Predictions of a model fitted to DFT for known or invented materials

Zr2Fe6CuGe7 [P4/nmm, #129]
functional: ML-r2SCAN, from the Fermi surface
mean plasma frequency: 2.24 eV